# ML estimates (not simulated directly)

Formula  Space group  Theory  Piezoelectric stress coefficient e33 maximized over crystal orientation [C/m2]
monoclinic Zn(ClO3)2  P2_1, monoclinic  ML-DFT-r2SCAN  0.34
Cs5NaInSi2Te3  R3m  ML-DFT-r2SCAN  0.19
CdAl2SiAs4  I-42m  ML-DFT-r2SCAN  0.06
monoclinic CsSbP2S6  P2_1, monoclinic  ML-r2SCAN+rVV10 and r2SCAN  0.55
monoclinic AgVTeO6  Cc, monoclinic  ML-r2SCAN and HSE06  0.57
trigonal NaFeSnO4  P31m, trigonal  ML-r2SCAN+U and HSE06  0.56
orthorhombic RbTbSiS4  P2_12_12_1, orthorhombic  ML-r2SCAN+rVV10 and r2SCAN  0.01
orthorhombic Li3SbSe3  Pna2_1, orthorhombic  ML-DFT-r2SCAN  0.18
hexagonal Ho3CuSnSe7  P6_3, hexagonal  ML-DFT-r2SCAN  0.83
tetragonal Cu2MoS4  I-42m, tetragonal  ML-DFT-r2SCAN  0.02
orthorhombic Fr2Se3  Cmc2_1, orthorhombic  ML-r2SCAN+rVV10 and r2SCAN  0.22
Si2Ag4Te3S3  Cmc21  ML-DFT-r2SCAN  0.25
monoclinic CuAg5Au2Se2S8  P2_1, monoclinic  ML-DFT-r2SCAN  0.23
triclinic Ga2Cu2HgGeTe6  P1, triclinic  ML-r2SCAN+rVV10 and r2SCAN  0.17
orthorhombic Ca3Ge2O7  Imm2, orthorhombic  ML-DFT-r2SCAN  1.38
orthorhombic Ag2PtSiS4  Pmn2_1, orthorhombic  ML-DFT-r2SCAN  0.36
Sn2BrF3  P213  ML-DFT-r2SCAN  0.36
rhombohedral Ca2ZnTeO6  R3, rhombohedral  ML-DFT-r2SCAN  1.90
Li2SiSe2S  Cmc21  ML-DFT-r2SCAN  0.21
tetragonal Sr3BiSbO7  I4mm, tetragonal  ML-r2SCAN+U and HSE06  1.51
monoclinic Ag2HgSiSe3S  Cm, monoclinic  ML-r2SCAN+rVV10 and r2SCAN  0.60
AlGeF7  P21  ML-DFT-r2SCAN  0.18
cubic ordered Mg0.75Cd0.25Te  P-43m, cubic  ML-r2SCAN+rVV10 and r2SCAN  0.17
Cu2CoGeS4  I-42m  ML-r2SCAN and PBEsol+U  0.06
cubic ordered Zr0.75Ti0.25O2  P-43m, cubic  ML-DFT-r2SCAN  1.91
TmY3Se3S3  I213  ML-DFT-r2SCAN  0.05
tetragonal MgMnTl4Sn2Te8  I-42m, tetragonal  ML-DFT-r2SCAN  0.11
monoclinic MgCr2O7  P2_1, monoclinic  ML-DFT-r2SCAN  0.19
orthorhombic NaSr2LaTi4O12  Amm2, orthorhombic  ML-r2SCAN+U and HSE06  5.11
C4H12BKO12Sr  P1  ML-r2SCAN+rVV10 and r2SCAN  0.30
triclinic Ag2InAsS4  P1, triclinic  ML-r2SCAN+rVV10 and r2SCAN  0.80
Sr4SbPO  R3m  ML-DFT-r2SCAN  0.59